Estimated by a model fitted to DFT

With ML-estimated r²SCAN+rVV10, we obtain for a ScSb(100)/TaN(11-20) (P-62m) junction a work of separation of 1.3 J/m^2.
Calculations on a Cr3C2(101)/Sm(0001) junction with ML-estimated r²SCAN+rVV10 yield a work of separation of 3.6 J/m^2.